CsY(RuO3)2 in R-3 by ML-r²SCAN+U → CBM effective mass 6.0 mₑ
Al2Se4Br7 in P-1, triclinic by ML-r²SCAN+rVV10 → CBM effective mass 7.0 mₑ
InTaF6 in Fm-3m, cubic by ML-DFT (r2SCAN) → CBM effective mass 9.6 mₑ
CsTa(PO4)2 in P-3, trigonal by ML-r²SCAN+rVV10 → CBM effective mass 1.84 mₑ
Mg2GaSbO6 in R3, rhombohedral by ML-r²SCAN+rVV10 → CBM effective mass 0.35 mₑ
Ca3MgZnO5 in Cm by ML-r²SCAN, without spin-orbit coupling, over all directions → CBM effective mass 0.43 mₑ
RhV3O9 in Cc, monoclinic by ML-r²SCAN+U → CBM effective mass 1.60 mₑ
Co6H10MnN8O in P-1 by ML-r²SCAN+rVV10 → CBM effective mass 3.1 mₑ